Estimates for ideal, clean interfaces

| Formula | Theory | Remark | Ideal work of separation [J/m^2] |
|---|---|---|---|
| R3m CsGeI3(11-20) on Fm-3m ZrO2(110) | surrogate r²SCAN+rVV10 | - | 0.5 |
| monoclinic MoO2 (010)/Ag (111) junction | surrogate r²SCAN+rVV10 | - | 0.8 |
| Nb (110)/rhombohedral LaAlO3 (01-12) junction | surrogate r²SCAN+rVV10 | this method failed a lab check: work of separation | 1.7 |
| I41md NbP(101) on Fm-3m LaH2(110) | surrogate r²SCAN+rVV10 | - | 2.1 |
| YH2 (110)/LaRh2 (111) junction | surrogate r²SCAN+rVV10 | - | 2 |
| TaS2 (0001)/SnTe (100) junction | surrogate r²SCAN+rVV10 | this method failed a lab check: work of separation | 0.6 |
| interface between Au (001) and YAlO3 (100) (orthorhombic perovskite structure) | surrogate r²SCAN+rVV10 | this method failed a lab check: a work of adhesion's change between two substrates | 1 |
| Ir (100)/ZnAl2Se4 (100) junction | surrogate r²SCAN+rVV10 | this method failed a lab check: work of separation | 2.4 |